Predictions of a model fitted to DFT for real and hypothetical materials (not simulated directly):

Pt2Ru4Ni2Ca4C9 [No. 14] by ML-DFT (r2SCAN) => modulus of rigidity 64 GPa